Machine-learning estimates for possibly hypothetical materials.

1. Nb₄C₃O₂ (No. 164): ML-DFT-HSE06 predicted energy band gap 0.00 eV
2. ordered Ge₀.₂Sn₀.₈ (No. 81): ML-DFT-HSE06 predicted energy band gap 0.19 eV
3. MgHf₂La₃N₆ (No. 12): ML-DFT-HSE06 predicted energy band gap 0.00 eV
4. K₂La₂Ge₃O₁₀ (No. 64): ML-DFT-HSE06 predicted energy band gap 4.88 eV
5. HfW17Se36 (P-6m2): ML-HSE06+D3 predicted energy band gap 0.37 eV
6. KLiBe3O4 (Pna21): ML-DFT-HSE06 predicted energy band gap 6.66 eV
7. Cu2Mg9S10 (P-3m1): ML-DFT-HSE06 predicted energy band gap 2.87 eV
8. KYCdCl₆ (No. 163): ML-DFT-HSE06 predicted energy band gap 5.83 eV
9. CdLa₂MnCr₂O₉ (No. 139): ML-DFT-HSE06 predicted energy band gap 2.00 eV
10. CdW₂Se₄ (No. 164): ML-HSE06 with spin-orbit coupling predicted energy band gap 0.86 eV
11. Rb5CuI4 (I4/mmm): ML-G0W0 with spin-orbit coupling predicted energy band gap 3.06 eV
12. silver indium selenide (No. 160): ML-DFT-HSE06 predicted energy band gap 0.05 eV
13. K₅LaBi₄Te₁₀ (No. 88): ML-HSE06+D3 predicted energy band gap 1.72 eV
14. Pb₃SeS₂ (No. 139): ML-DFT-HSE06 predicted energy band gap 0.75 eV
15. K₃H₃As₂O₈ (No. 1): ML-DFT-HSE06 predicted energy band gap 5.88 eV
16. AgNiSbXeF₁₁ (No. 15): ML-DFT-HSE06 predicted energy band gap 2.09 eV